Estimated by a model fitted to DFT

[ML-predicted r2SCAN+rVV10] monoclinic NbAs₂(201̄) grown on tetragonal HfSiS(001): W_sep = 0.87 J/m2
[ML-predicted r2SCAN+rVV10] CsCl-type ThTe(110) grown on fcc Co(100): W_sep = 2.96 J/m2
[ML-predicted r2SCAN+rVV10] tetragonal Sr₃Ti₂O₇(001) grown on cubic GeTe(100): W_sep = 0.67 J/m2
[ML-predicted r2SCAN+rVV10] Pt(001)/Ti₂N(110) interface (remark: this method has passed no lab check, and failed one on pairs that react): W_sep = 5.18 J/m2